According to ML-r2SCAN with HSE06 band edges, a PtPb4/GaN(0001) Schottky contact (remark: this method failed a lab check) has an electron barrier of 0.81 eV. According to ML-r2SCAN+rVV10, Li(110) on Sc2Si2O7(110) (thortveitite structure) (remark: this method failed a lab check) has a work of separation of 1.00 J/m². At the ML-r2SCAN+rVV10 level, Cmcm VB(001) on R-3c InF3(10-14), fit 2 (remark: this method failed a lab check) shows a work of separation of 2.42 J/m². At the ML-HSE06 with spin–orbit coupling level, Al0.625Ga0.375N/In0.125Ga0.875N on AlN(0001) (remark: this method failed a lab check) shows an electron barrier from the first layer into the second of -1.18 eV. At the ML-r2SCAN+rVV10 level, amorphous 62.1HfO2·23.4Nb2O5·14.5Y2O3 (remark: a learned potential made the glass) shows a density of 6.87 g/cm³. At the ML-r2SCAN+rVV10 with HSE06 band edges level, the CaNb2O6(100) (Pbcn)/Ge(110) (Fd-3m) interface, lattice match 2 shows a valence offset (film less substrate) of -3.11 eV. According to ML-HSE06, Tb2AsN (space group P4/nmm) (remark: 4f levels left out) has an estimated band gap of 0.08 eV. According to ML-r²SCAN, Ba2Mg2GeSi (space group P4mm) has a shear modulus of 26.4 GPa. At the ML-r2SCAN+rVV10 with HSE06 band edges level, the KH(110) (Fm-3m)/La2Si2O7(011) (P21/c) interface shows a valence offset (film less substrate) of 1.64 eV. At the ML-r²SCAN level, TbTi3As2IrPd (space group C2/m) shows a shear modulus of 61 GPa. At the ML-r2SCAN+rVV10 level, the NbAu2(10-10) (P6/mmm)/MgSb2O6(101) (P42/mnm) interface (remark: this method failed a lab check) shows a work of separation of 3.76 J/m². At the ML-PBEsol level, InCu2 (space group I4/mmm) shows a bulk modulus of 115 GPa. At the ML-HSE06 with spin–orbit coupling level, an AlSb/In0.625Ga0.375As heterostructure, coherently strained to (001)-oriented GaSb (remark: this method failed a lab check) shows an electron barrier from the first layer into the second of -1.37 eV. At the ML model of a dielectric-dependent hybrid with spin–orbit coupling level, a BaHf0.75Sn0.25O3/PbSnO3 heterostructure, coherently strained to (001)-oriented PbZr0.75Ti0.25O3 (remark: this method failed a lab check) shows an electron barrier from the first layer into the second of -2.38 eV. According to ML-r²SCAN, LiDyIn2 (space group I4/mmm) has a phonon-limited resistivity at 300 K of 21.1 μΩ cm. At the ML-r²SCAN level, Ti2Au2BN (space group P-3m1) (remark: without LO-TO splitting) shows a top optical phonon of 738 cm-1.